All results below come from a machine-learned surrogate that estimates what the named method would give; none is a calculation or measurement. Some random noise has been added.

Property: best-site segregation energy (interface minus semiconductor interior); system: the Mo₃Ge/Si(110) heterointerface hosting an interstitial oxygen atom (remark: an idealized interface); estimated r2SCAN value: -0.17 eV.
The short answer is that the estimated HSE06 association energy for neutral pair from neutral constituents (energy released on pairing) for a Mn–S defect pair (Mn_i–S_i) in MgO (No. 225) is about 5.58 eV.
The estimated HSE06 functional places the interstitial trapping energy (energy before capture minus energy after, neutral charge states throughout) for a monovacancy with one Te substituted in its first shell in diamond-cubic Ge (Fd-3m) after capturing the palladium interstitial at about 2.6 eV.
Within estimated HSE06, the association energy (neutral pair from neutral constituents, positive = bound) for a complex of Cu at the Ga position and a vacancy on the Ga sublattice in zinc-blende gallium(III) phosphide (No. 216) comes to about 0.0 eV.
The estimated HSE06 number for the complex binding energy (positive = bound) for neutral defects of a defect pair of Ge-site Sr and interstitial Cr in tetragonal GeO2 is about 5.6 eV.
The estimated r2SCAN value of the relaxed work of adhesion for K(110) bonded to Ta-ended TaN(0001) (tungsten carbide structure) with silicon at an areal density of 6.7 nm^-2 in between (remark: not checked against measurements) is 1.4 J/m².
Checked the estimated HSE06 binding energy Eb for neutral pair from neutral constituents (energy released on pairing) for Fe on Zn's site next to interstitial Co in ZnTe (F-43m) and got 1.47 eV.
Modelling TaB₂ on Si(001) with a single platinum interstitial at the interface (remark: an idealized interface) with estimated r2SCAN, one finds that the dopant segregation energy (positive if the dopant prefers the semiconductor interior to every interface site) is about -2.7 eV.
[estimated r2SCAN] The segregation energy (minimum dopant energy over interface sites minus its energy within the semiconductor) for the ruthenium interstitial at the interface that Si(110) forms with VGe₂ (remark: an idealized interface) is -1.72 eV.
This section concerns the Nb_i defect bound to a cluster of one Si substituted next to a vacancy in germanium, whose interstitial trapping energy (energy before capture minus energy after, neutral charge states throughout) in estimated HSE06 is about 3.7 eV.
When Yb₃Si₅ on SiGe(001) with nickel at an interstitial site at the interface (remark: an idealized interface) is treated with estimated r2SCAN, the segregation energy is about -1.1 eV.
Estimated HSE06 predicts the stepwise interstitial binding energy for interstitial tantalum bound to the vacancy-dopant cluster Sb4V in diamond-cubic Ge (Fd-3m) (remark: all defects neutral) to be 1.55 eV.
The relaxed separation energy per unit area that estimated r2SCAN assigns to the interface between Pb(001) and Ta-ended TaB₂(0001) (aluminium diboride structure) containing manganese at 1.12 monolayer coverage (remark: not checked against measurements) is about 2.3 J/m².
